Learned estimates of DFT results for possibly hypothetical materials (not calculations)

According to an ML model of a dielectric-dependent hybrid + SOC, β-Al1.25Ga0.75O3/β-Ga2O3 on β-Ga2O3(−201) (remark: this method failed a lab check) has a conduction band offset ΔEc (positive if lower in β-Al1.25Ga0.75O3) of -1.04 eV.
At the ML model of a dielectric-dependent hybrid + SOC level, the K0.5Ag0.5TaO3/SrGeO3 interface grown on SrTiO3(001) (remark: this method failed a lab check) shows a conduction band offset ΔEc (positive if lower in K0.5Ag0.5TaO3) of -1.47 eV.
At the ML model of a dielectric-dependent hybrid + SOC level, BaHf0.75Ti0.25O3/PbTiO3 on SrTiO3(001) (remark: this method failed a lab check) shows a conduction band offset ΔEc (positive if lower in BaHf0.75Ti0.25O3) of -0.82 eV.
At the ML model of a dielectric-dependent hybrid + SOC level, the BaSnO3/Ba0.5Pb0.5Hf0.5Ti0.5O3 interface grown on CaSnO3(001) (remark: this method failed a lab check) shows a conduction band offset ΔEc (positive if lower in BaSnO3) of 1.11 eV.
According to an ML model of a dielectric-dependent hybrid + SOC, Ba0.5Sr0.5Sn0.25Ge0.75O3/BaSnO3 on BaSnO3(001) (remark: this method failed a lab check) has a conduction band offset ΔEc (positive if lower in Ba0.5Sr0.5Sn0.25Ge0.75O3) of 0.67 eV.
At the ML model of a dielectric-dependent hybrid + SOC level, β-Al0.75In0.5Ga0.75O3/β-Al1.25In0.25Ga0.5O3 on β-Al0.5In0.5GaO3(001) (remark: this method failed a lab check) shows a conduction band offset ΔEc (positive if lower in β-Al0.75In0.5Ga0.75O3) of 0.49 eV.
At the ML model of a dielectric-dependent hybrid + SOC level, LaGa0.25Sc0.75O3/NaTa0.5Sb0.5O3 on PbTiO3(001) (remark: this method failed a lab check) shows a conduction band offset ΔEc (positive if lower in LaGa0.25Sc0.75O3) of -1.85 eV.
At the ML model of a dielectric-dependent hybrid + SOC level, the PbHf0.75Sn0.25O3/BaTiO3 interface grown on Sr0.5Ca0.5ZrO3(001) (remark: this method failed a lab check) shows a conduction band offset ΔEc (positive if lower in PbHf0.75Sn0.25O3) of -0.48 eV.
According to an ML model of a dielectric-dependent hybrid + SOC, β-Al0.75Ga1.25O3/β-Al1.25In0.25Ga0.5O3 on β-Al0.5Ga1.5O3(010) (remark: this method failed a lab check) has a conduction band offset ΔEc (positive if lower in β-Al0.75Ga1.25O3) of -0.07 eV.
According to an ML model of a dielectric-dependent hybrid + SOC, the CaZr0.25Ti0.75O3/KNbO3 interface grown on NaSbO3(001) (remark: this method failed a lab check) has a conduction band offset ΔEc (positive if lower in CaZr0.25Ti0.75O3) of -1.08 eV.
According to an ML model of a dielectric-dependent hybrid + SOC, the β-Al0.75Ga1.25O3/β-In0.25Ga1.75O3 interface grown on β-Ga2O3(001) (remark: this method failed a lab check) has a conduction band offset ΔEc (positive if lower in β-Al0.75Ga1.25O3) of -0.79 eV.
According to an ML model of a dielectric-dependent hybrid + SOC, the β-Al1.5Ga0.5O3/β-Al1.25In0.25Ga0.5O3 interface grown on β-Al0.5Ga1.5O3(010) (remark: this method failed a lab check) has a conduction band offset ΔEc (positive if lower in β-Al1.5Ga0.5O3) of -0.79 eV.
At the ML model of a dielectric-dependent hybrid + SOC level, the SrHfO3/YIn0.75Lu0.25O3 interface grown on YInO3(001) (remark: this method failed a lab check) shows a conduction band offset ΔEc (positive if lower in SrHfO3) of -0.43 eV.
According to an ML model of a dielectric-dependent hybrid + SOC, the La0.5Bi0.5ScO3/K0.5Ag0.5TaO3 interface grown on GdScO3(001) (remark: this method failed a lab check) has a conduction band offset ΔEc (positive if lower in La0.5Bi0.5ScO3) of -0.96 eV.
According to an ML model of a dielectric-dependent hybrid + SOC, the Y0.5Bi0.5Ga0.25Lu0.75O3/La0.5Bi0.5Al0.25Sc0.75O3 interface grown on PrScO3(001) (remark: this method failed a lab check) has a conduction band offset ΔEc (positive if lower in Y0.5Bi0.5Ga0.25Lu0.75O3) of -0.68 eV.
According to an ML model of a dielectric-dependent hybrid + SOC, SrHf0.5Ti0.5O3/AgTaO3 on AgNb0.75Sb0.25O3(001) (remark: this method failed a lab check) has a conduction band offset ΔEc (positive if lower in SrHf0.5Ti0.5O3) of -0.71 eV.
According to an ML model of a dielectric-dependent hybrid + SOC, the PbTiO3/CaGeO3 interface grown on KTaO3(001) (remark: this method failed a lab check) has a conduction band offset ΔEc (positive if lower in PbTiO3) of -0.29 eV.
At the ML model of a dielectric-dependent hybrid + SOC level, the K0.5Ag0.5NbO3/La0.5Y0.5Sc0.5In0.5O3 interface grown on SrHfO3(001) (remark: this method failed a lab check) shows a conduction band offset ΔEc (positive if lower in K0.5Ag0.5NbO3) of 3.15 eV.
According to an ML model of a dielectric-dependent hybrid + SOC, the LaSc0.5In0.5O3/PbSnO3 interface grown on KTaO3(001) (remark: this method failed a lab check) has a conduction band offset ΔEc (positive if lower in LaSc0.5In0.5O3) of -2.88 eV.
At the ML model of a dielectric-dependent hybrid + SOC level, the PbHf0.25Ge0.75O3/KNbO3 interface grown on LaAl0.75Ga0.25O3(001) (remark: this method failed a lab check) shows a conduction band offset ΔEc (positive if lower in PbHf0.25Ge0.75O3) of -1.03 eV.
According to an ML model of a dielectric-dependent hybrid + SOC, PbZrO3/Sr0.5Pb0.5TiO3 on KTaO3(001) (remark: this method failed a lab check) has a conduction band offset ΔEc (positive if lower in PbZrO3) of -0.39 eV.
According to an ML model of a dielectric-dependent hybrid + SOC, the Ba0.5Ca0.5HfO3/CaZrO3 interface grown on Ba0.5Sr0.5HfO3(001) (remark: this method failed a lab check) has a conduction band offset ΔEc (positive if lower in Ba0.5Ca0.5HfO3) of 0.04 eV.
According to an ML model of a dielectric-dependent hybrid + SOC, the CaSnO3/Sr0.5Ca0.5ZrO3 interface grown on La0.5Y0.5Ga0.25Sc0.75O3(001) (remark: this method failed a lab check) has a conduction band offset ΔEc (positive if lower in CaSnO3) of 1.38 eV.
At the ML model of a dielectric-dependent hybrid + SOC level, the AgNbO3/K0.5Na0.5Ta0.5Nb0.5O3 interface grown on SrTiO3(001) (remark: this method failed a lab check) shows a conduction band offset ΔEc (positive if lower in AgNbO3) of 0.38 eV.
According to an ML model of a dielectric-dependent hybrid + SOC, BiScO3/La0.5Y0.5ScO3 on BaSnO3(001) (remark: this method failed a lab check) has a conduction band offset ΔEc (positive if lower in BiScO3) of 1.90 eV.
According to an ML model of a dielectric-dependent hybrid + SOC, K0.5Ag0.5TaO3/BaZrO3 on NdGaO3(001) (remark: this method failed a lab check) has a conduction band offset ΔEc (positive if lower in K0.5Ag0.5TaO3) of 1.23 eV.
At the ML model of a dielectric-dependent hybrid + SOC level, the β-Al0.25Ga1.75O3/β-Al1.25In0.25Ga0.5O3 interface grown on β-Al1.25Ga0.75O3(−201) (remark: this method failed a lab check) shows a conduction band offset ΔEc (positive if lower in β-Al0.25Ga1.75O3) of 0.56 eV.
At the ML model of a dielectric-dependent hybrid + SOC level, SrSn0.25Ti0.75O3/Ba0.5Sr0.5Hf0.5Ge0.5O3 on Ba0.5Ca0.5Sn0.75Ti0.25O3(001) (remark: this method failed a lab check) shows a conduction band offset ΔEc (positive if lower in SrSn0.25Ti0.75O3) of 2.64 eV.
At the ML model of a dielectric-dependent hybrid + SOC level, the PbHf0.25Ti0.75O3/PbSnO3 interface grown on SrTiO3(001) (remark: this method failed a lab check) shows a conduction band offset ΔEc (positive if lower in PbHf0.25Ti0.75O3) of 0.26 eV.
According to an ML model of a dielectric-dependent hybrid + SOC, the β-Al0.25In0.25Ga1.5O3/β-In0.5Ga1.5O3 interface grown on β-Al0.5In0.5GaO3(010) (remark: this method failed a lab check) has a conduction band offset ΔEc (positive if lower in β-Al0.25In0.25Ga1.5O3) of -0.40 eV.
At the ML model of a dielectric-dependent hybrid + SOC level, the K0.5Na0.5Nb0.75Sb0.25O3/SrHfO3 interface grown on SrSnO3(001) (remark: this method failed a lab check) shows a conduction band offset ΔEc (positive if lower in K0.5Na0.5Nb0.75Sb0.25O3) of 2.90 eV.
At the ML model of a dielectric-dependent hybrid + SOC level, the β-AlIn0.5Ga0.5O3/β-Al0.5In0.25Ga1.25O3 interface grown on β-Al0.5Ga1.5O3(010) (remark: this method failed a lab check) shows a conduction band offset ΔEc (positive if lower in β-AlIn0.5Ga0.5O3) of 0.23 eV.